Within ML-r2SCAN+rVV10, NiAl(110) on Ba2TiO4(10-1) (remark: this method failed a lab check) is found to have a work of separation (WoS) of 1.15 J/m^2.

Within ML-DFT (r2SCAN), Sr2TiO3Cl2 (P4/nmm) (remark: without LO-TO splitting) is found to have a maximum zone-center phonon frequency (no LO-TO splitting) of 814 1/cm.

Within ML-DFT (r2SCAN), Cs7Mg30CdSb2As21 (P-1, No. 2) is found to have a r2SCAN high-frequency relative permittivity of 7.02.

Within ML-DFT (r2SCAN), the barium copper sulfide BaCu3S3 (R-3, No. 148) is found to have a plasma frequency ωp of 2.05 eV.

Within ML-r2SCAN+rVV10, glassy (HfO2)0.621(Al2O3)0.149(ZrO2)0.23 (remark: a learned potential made the glass) is found to have a Young's modulus E of 150 GPa.

Ir(100) on cubic CuI(110) was studied in ML-r2SCAN+rVV10 (remark: this method failed a lab check), where its work of separation (WoS) equals 1.96 J/m^2.

Within ML-r2SCAN with HSE06's shift, amorphous Zn14Te34S52 (remark: a learned potential made the glass; this method failed a lab check) is found to have a predicted optical band gap Eg from the Tauc plot of 0.89 eV.

Within ML-DFT (r2SCAN), Be on B's site in BN (P63/mmc) (remark: further charges may be stable) is found to have an ε(1−/0) − Ev of 0.94 eV.

Within ML-r2SCAN, quasi-harmonic to first order, the cerium rhodium boride CeRh6B4 (P2/c, No. 13) is found to have an average linear CTE at 300 K (r2SCAN) of 7.4 ×10⁻⁶ K⁻¹.

Within ML-DFT (r2SCAN), HfCoZn11 intermetallic (C2/m, No. 12) is found to have a plasma frequency ωp of 3.60 eV.

Ge6AlSn (P4/mmm, No. 123) was studied in ML-DFT (r2SCAN), where its B0 equals 63 GPa.

Within ML-DFT (r2SCAN), the lithium copper uranium sulfide Li2Cu2US5 (C2/m, No. 12) (T = 300 K) is found to have a lattice thermal conductivity κ_pure of isotopically pure material of 2.52 W/mK.

amorphous Ta0.7Lu0.3O2.2 on GaP was studied in ML-r2SCAN with hybrid band edges (remark: a learned potential made the glass; this method failed a lab check), where its conduction-band offset ΔEc (barrier for electrons) equals 0.95 eV.

Within ML-r2SCAN+rVV10, Ba3SnO(110) on YAg(111) (remark: this method failed a lab check) is found to have a work of separation (WoS) of 1.19 J/m^2.

Within ML-r2SCAN with HSE06 band edges, the v_Rb defect in RbZn2(BO3)I2 (R32, No. 155) (Δμ at the growth limit of lowest defect ΔHf) (remark: further charges may be stable) is found to have a defect formation energy at mid-gap of 0.52 eV.

Within ML-hybrid DFT (HSE06), Cs2CoTiO4 (Cmc21) is found to have an ion-clamped dielectric constant of 3.21.

Within ML-r2SCAN+rVV10, amorphous Al57Mo38Ti5 oxide (remark: a learned potential made the glass) is found to have a Young's modulus E of 90 GPa.

the sodium rubidium bromide Na2Rb3Br5 (C2/m, No. 12) was studied in ML-r2SCAN+rVV10, where its effective mass (holes) equals 3.7 m0.

The (110) facet of Ni8Os7Ru49 intermetallic (Im-3m, No. 229) was studied in ML-DFT (r2SCAN), where its E_ads(H) from r2SCAN equals -0.77 eV.

Ba2NbSbO6 (Pmmn, No. 59) was studied in ML-hybrid DFT (HSE06), where its predicted E_gap equals 3.03 eV.

the scandium bismuth arsenide Sc5Bi2As2 (Cmce, No. 64) was studied in ML-hybrid DFT (HSE06), where its predicted E_gap equals 0.00 eV.

Within ML-DFT (r2SCAN), Ti4Zn3In2Rh3 intermetallic (R-3m, No. 166) is found to have a predicted E_gap of 0.00 eV.

Within ML-r2SCAN+rVV10, glassy Si0.46Y0.29Nb0.17Zr0.08O1.181N0.506 (remark: a learned potential made the glass) is found to have a formation energy of -2.69 eV per atom.

Nb3Ag4Bi2Au intermetallic (P4/mbm, No. 127) was studied in ML-DFT (r2SCAN), where its formation energy per atom equals 0.07 eV per atom.